crystal	symmetry	theory	ν of the strongest IR band [1/cm]
La3Te2Se6O3	#18	ML-r²SCAN+rVV10 and r²SCAN	375
Ca3CuIrO6	#15	ML-r²SCAN and HSE06	522
K3Ca(CO3)(PO4)	#4	ML-r2SCAN meta-GGA	1410
Na3Tl2Zn2MoO10	#61	ML-r²SCAN and HSE06	524
scheelite erbium orthovanadate	-	ML-r2SCAN meta-GGA	770
BaFe2O(CoO3)2	R32	ML-r²SCAN+U and HSE06	673
Y2VZnO6	#14	ML-r²SCAN+U and HSE06	334
SrMo3O10	#14	ML-r2SCAN meta-GGA	593
Sr2CaIn2P4	#12	ML-r²SCAN+rVV10 and r²SCAN	220
PdGeSe3	#12	ML-r²SCAN+rVV10 and r²SCAN	261
AgY5Se8	#216	ML-r²SCAN+rVV10 and r²SCAN	175
BaYSnP3	#63	ML-r²SCAN+rVV10 and r²SCAN	223